Formula & Space group & Functional & max. thickness-mode k² [%] \\
\hline
BaRuGeO6 & P312 & ML-r2SCAN and HSE06 & 0.42 \\
B6TiO8(PO4)2 & C2 & ML-r2SCAN meta-GGA & 2.30 \\
MgNiCr4S8 & F-43m & ML-r2SCAN and HSE06 & 0.19 \\
LiKHPO3 & C2 & ML-r2SCAN+rVV10 and r2SCAN & 0.39 \\
LiTiCoSn & F-43m & ML-r2SCAN meta-GGA & 2.09 \\
Ag3Ga2AlSe6 & I-4 & ML-r2SCAN meta-GGA & 0.74 \\
KCd(GeO3)F & P-6m2 & ML-r2SCAN meta-GGA & 0.31 \\
SrZnF4 & Cmc21 & ML-r2SCAN meta-GGA & 6.07 \\
Tl3TaSe4 & I-43m & ML-r2SCAN+rVV10 and r2SCAN & 5.89 \\
AlYTeO6 & P312 & ML-r2SCAN+U & 0.15 \\
CaZnSi2As4 & I-4 & ML-r2SCAN meta-GGA & 3.48 \\
TaYO4 & Pna21 & ML-r2SCAN meta-GGA & 2.39 \\
Ba4NiP2 & I-42d & ML-r2SCAN+rVV10 and r2SCAN & 0.27 \\
LiCO2N5 & Cc & ML-r2SCAN meta-GGA & 0.98 \\
BaInF5 & P212121 & ML-r2SCAN meta-GGA & 0.17 \\
Au2HgSiSe2S2 & C2 & ML-r2SCAN meta-GGA & 2.35 \\
Sr2AlGaF10 & Cm & ML-r2SCAN meta-GGA & 3.46 \\
ordered Ga0.875Al0.125As & F-43m & ML-r2SCAN+rVV10 and r2SCAN & 0.35 \\
NaCrVSe4 & Pm & ML-r2SCAN+rVV10 and r2SCAN & 1.42 \\
Ag3Ga2InSe6 & I-4 & ML-r2SCAN meta-GGA & 0.86 \\
GaLaN2 & Pmc21 & ML-r2SCAN meta-GGA & 6.34 \\
Tb6MgZnTe2Se9 & P-4m2 & ML-r2SCAN+rVV10 and r2SCAN & 0.51 \\
MgCdSi2P4 & I-4 & ML-r2SCAN meta-GGA & 0.16 \\
Ag3CuSe2 & R32 & ML-r2SCAN meta-GGA & 0.19 \\
ordered MgTe0.6Se0.4 & I-4m2 & ML-r2SCAN meta-GGA & 0.91 \\
NbAsO4 & Pna21 & ML-r2SCAN meta-GGA & 13.75 \\
Zr2SnGeTe8 & P21 & ML-r2SCAN+rVV10 and r2SCAN & 2.25 \\
Zr2Pt2AlSb & I-42d & ML-r2SCAN meta-GGA & 0.09 \\
SiBPN4 & R3 & ML-r2SCAN meta-GGA & 0.32 \\
Ca2Si5N8 & Cc & ML-r2SCAN meta-GGA & 0.24 \\
NaYMgUO6 & P21 & ML-r2SCAN meta-GGA & 1.52 \\
AsGa3Se4 & P63mc & ML-r2SCAN+rVV10 and r2SCAN & 0.41 \\